{"formula": "Ge1 Ni1 O6 W1", "sg": "I41/amd, tetragonal", "xc": "ML-r2SCAN", "B_0 [GPa]": 206}
{"formula": "LaYbNiN", "sg": "Cmcm", "xc": "ML-r2SCAN", "B_0 [GPa]": 89}
{"formula": "Au1 Cu2 Mg2 Pt1 Ti2", "sg": "P-4m2, tetragonal", "xc": "ML-r2SCAN", "B_0 [GPa]": 132}
{"formula": "As1 Br1 K4", "sg": "I41/amd, tetragonal", "xc": "ML-r2SCAN+rVV10", "B_0 [GPa]": 13.9}